Machine-learning estimates, not calculations

Task: estimate the ML-r2SCAN+rVV10 result for a film of Ba(110) on TiSi(210) (remark: this method has passed no lab check, and failed one on pairs that react).
Answer: work of separation 1.6 J/m²

Task: estimate the ML-r2SCAN+rVV10 result for I4/m Ti4O5(101) on Pm-3m LiTl(100).
Answer: work of separation 1.88 J/m²

Q: What does ML-r2SCAN+rVV10 give for the orthorhombic Y₄C₅(100)/hexagonal CrSb(101̄0) interface?
A: The work of separation is 1.24 J/m².

Q: What does ML-r2SCAN+rVV10 give for Be(0001) on NbN(110) (rock salt structure) (remark: this method has passed no lab check, and failed one on pairs that react)?
A: The work of separation is 3 J/m².

Task: estimate the ML-r2SCAN+rVV10 result for P-3m1 MgCl2(0001) on Cmcm CaSO4(001).
Answer: work of separation 0.22 J/m²

Q: What does ML-r2SCAN+rVV10 give for the α-Pt₂Si(100)/rhombohedral BaSiF₆(112̄0) interface (remark: this method failed a lab check: work of separation)?
A: The work of separation is 0.3 J/m².

Task: estimate the ML-r2SCAN+rVV10 result for the tetragonal TaO₂(110)/hexagonal Ni₃N(112̄1) interface.
Answer: work of separation 2.13 J/m²

Q: What does ML-r2SCAN+rVV10 give for the fcc Pb(100)/tetragonal MoSi₂(101) interface?
A: The work of separation is 1.55 J/m².

Q: What does ML-r2SCAN+rVV10 give for the tetragonal Ca₄As₂O(001)/rhombohedral Th₃N₄(0001) interface?
A: The work of separation is 0.93 J/m².

Q: What does ML-r2SCAN+rVV10 give for the hexagonal BN(0001)/rhombohedral NaErS₂(0001) interface?
A: The work of separation is 0.24 J/m².

Q: What does ML-r2SCAN+rVV10 give for a film of Li(110) on Si-terminated Mo₅Si₃(110) (remark: this method has passed no lab check, and failed one on pairs that react)?
A: The work of separation is 2.13 J/m².

Q: What does ML-r2SCAN+rVV10 give for the rutile IrO₂(110)/cubic Ta₃Al₂C(100) interface?
A: The work of separation is 4.35 J/m².

Q: What does ML-r2SCAN+rVV10 give for the cubic Laves phase PrPt₂(100)/cubic MgAl₂O₄(100) interface (remark: this method failed a lab check: work of separation)?
A: The work of separation is 2.91 J/m².

Task: estimate the ML-r2SCAN+rVV10 result for the tetragonal MgSiAs₂(001)/tetragonal Cu₂ZnSiTe₄(001) interface.
Answer: work of separation 0.82 J/m²

Q: What does ML-r2SCAN+rVV10 give for the monoclinic As₂Se₃(010)/rock-salt KH(100) interface?
A: The work of separation is 0.33 J/m².

Task: estimate the ML-r2SCAN+rVV10 result for the tetragonal TaO₂(100)/hexagonal Ta₂AlC(0001) interface.
Answer: work of separation 3.13 J/m²

Task: estimate the ML-r2SCAN+rVV10 result for the orthorhombic Ni₃B(010)/rhombohedral YOF(0001) interface (remark: this method failed a lab check: work of separation).
Answer: work of separation 0.85 J/m²

Q: What does ML-r2SCAN+rVV10 give for the hexagonal Be(0001)/4H SiC(0001)A interface (remark: this method failed a lab check: work of separation)?
A: The work of separation is 3.92 J/m².

Task: estimate the ML-r2SCAN+rVV10 result for the fcc Rh(111)/hexagonal NiSb(101̄0) interface.
Answer: work of separation 2.59 J/m²

Task: estimate the ML-r2SCAN+rVV10 result for P-3m1 HfTe2(0001) on Pmc21 AlInN2(110) [wurtzite (10-10)] (remark: this method failed a lab check: work of separation).
Answer: work of separation 0.54 J/m²

Q: What does ML-r2SCAN+rVV10 give for the orthorhombic AuSn₄(010)/rock-salt ErAs(100) interface?
A: The work of separation is 1 J/m².

Task: estimate the ML-r2SCAN+rVV10 result for Pm-3m ScPt3(111) on P4/mbm Hf3Si2(110).
Answer: work of separation 4.63 J/m²

Q: What does ML-r2SCAN+rVV10 give for a film of Ba(110) on MoN(0001) (remark: this method has passed no lab check, and failed one on pairs that react)?
A: The work of separation is 2.67 J/m².

Task: estimate the ML-r2SCAN+rVV10 result for the hexagonal Sc₂O₂S(0001)/cubic SrF₂(111) interface.
Answer: work of separation 0.5 J/m²

Task: estimate the ML-r2SCAN+rVV10 result for the monoclinic Pt₆Si₅(001)/hexagonal Ru(0001) interface.
Answer: work of separation 4.54 J/m²

Q: What does ML-r2SCAN+rVV10 give for the cubic PdCu₃(110)/cubic ZrO₂(110) interface (remark: this method failed a lab check: work of separation)?
A: The work of separation is 1.89 J/m².

Q: What does ML-r2SCAN+rVV10 give for the cubic YPt₃(100)/tetragonal ZnGa₂Te₄(100) interface (remark: this method failed a lab check: work of separation)?
A: The work of separation is 2.34 J/m².

Task: estimate the ML-r2SCAN+rVV10 result for a film of Fe(110) on Ru-terminated RuSi(111) (remark: this method has passed no lab check, and failed one on pairs that react).
Answer: work of separation 3.84 J/m²

Task: estimate the ML-r2SCAN+rVV10 result for I4/mmm TaNi2(001) on I-4 ZnGa2Te4(001) (remark: this method failed a lab check: work of separation).
Answer: work of separation 2.25 J/m²

Q: What does ML-r2SCAN+rVV10 give for the orthorhombic V₆Si₅(011)/tetragonal W₂B(101) interface?
A: The work of separation is 4.72 J/m².

Task: estimate the ML-r2SCAN+rVV10 result for the tetragonal Mo₅Si₃(100)/tetragonal FeNi(001) interface.
Answer: work of separation 5.01 J/m²

Task: estimate the ML-r2SCAN+rVV10 result for Pm-3m ScRh3(111) on Im-3m Li(111).
Answer: work of separation 2.32 J/m²